monoclinic Ga1 Na1 Se1 Te1 (Cc, monoclinic) was studied in ML-r2SCAN+rVV10, where its predicted band gap E_g equals 2.18 eV.
Within ML-r2SCAN+rVV10, monoclinic Bi1 Ce1 K2 Te4 (P2/m, monoclinic) is found to have a predicted band gap E_g of 0.96 eV.